According to ML-r2SCAN, NaAs5Te8 (space group C2/m) has an E_form of -0.09 eV/atom.
At the ML-r²SCAN+rVV10 level, a cubic NaBr (100)/rhombohedral Ga2O3 (10-11) junction (remark: this method failed a lab check) shows an ideal work of separation of 0.56 J m-2.
At the ML-r2SCAN level, the Sn-Ir compound SnIr3 (space group Pm-3m) shows a predicted energy gap of 0.00 eV.
At the ML-r2SCAN level, a neutral v_{Ni} center in holmium nickel silicide HoNiSi (space group Pnma) (Ni-rich) shows a formation energy E_f of 1.78 eV.